Estimates, from a fitted model

Columns: ML-estimated thermal conductivity [W/(m K)]; ML-estimated fusion temperature [kelvin]; ML-estimated atomic volume [Å³ per atom]
TaInSe₂: 7.2, 1340, 23.1
FeSbTi (space group F-43m, #216): 12.8, 1593, 17.64
TlCo₂O₂: 6.7, 1281, 14.24
CuAs₂: 12.7, 863, 18.39
HfInSb: 13.4, 1500, 22.9
Ca₄ErAu₃O₁₀: 1.92, 1626, 13.64
MnAsO3 (space group C2/m): 3.08, 1234, 13.08
Mn₃Si₂Se₆: 3.07, 1241, 22.9